Machine-learning estimates, not calculations

crystal & symmetry & system & method & result \\
\hline
HfO2 & Pca21 & F-on-O substitution and the Cu_i defect side by side & surrogate HSE06 & equilibrium binding energy at the conduction band's bottom 1.22 eV \\
α-quartz SiO2 & - & nearest-neighbour configuration of the Cu interstitial and the Zn-on-Si substitution & surrogate HSE06 & binding energy associated with Zn_Si(-1) + Cu_i(+1) → Zn_Si–Cu_i(0) 2.71 eV \\
β-Ga2O3 & - & complex of substitutional hafnium on the gallium sublattice and molybdenum in place of one gallium atom & surrogate HSE06 & binding energy (positive if they attract) (between neutral defects) 0.07 eV \\
4H-SiC & P63mc & nearest-neighbor pair of a Mn_i interstitial and a Cr atom occupying a Si site & ML-HSE06 & binding energy (positive if they attract) (Cr_Si(0) + Mn_i(+1) → Cr_Si–Mn_i(+1)) 1.22 eV \\
wurtzite GaN & P63mc & Ba on Ga's site next to interstitial K & ML-HSE06 & binding energy for all-neutral constituents 2.93 eV \\
monoclinic ZrO2 & - & extra Cl atom between lattice sites and S on the O sublattice on neighbouring sites & ML-predicted HSE06 & binding energy associated with S_O(+2) + Cl_i(+1) → S_O–Cl_i(+3) 0.63 eV \\
bixbyite In2O3 & - & Y on In's site next to interstitial O & ML-HSE06 & Fermi-level-dependent binding energy at the conduction band's bottom 0.54 eV \\
wurtzite AlN & - & Ta substituting for Al beside La at an Al site & ML-HSE06 & complex binding energy, La_Al(0) + Ta_Al(0) → La_Al–Ta_Al(0) 0.41 eV \\
zinc-blende GaAs & - & V_Ga vacancy next to a Na atom at an interstitial site & ML-predicted HSE06 & binding energy of the -2 complex 1.54 eV \\
wurtzite ZnO & - & Cr_i defect immediately neighbouring K at an interstitial site & ML-predicted HSE06 & association energy for Cr_i(+1) + K_i(+1) → Cr_i–K_i(+2) -0.31 eV \\
θ-Al2O3 & - & single N atom replacing O in the first coordination shell of a single F interstitial & estimated HSE06 & binding energy (positive if they attract) (N_O(+3) + F_i(+1) → N_O–F_i(+4)) 2.13 eV \\
diamond-cubic Ge & - & Bi on Ge's site next to Cl on Ge's site & estimated HSE06 & defect-pair binding energy for Bi_Ge(+1) + Cl_Ge(-1) + e⁻ → Bi_Ge–Cl_Ge(-1) 1.45 eV \\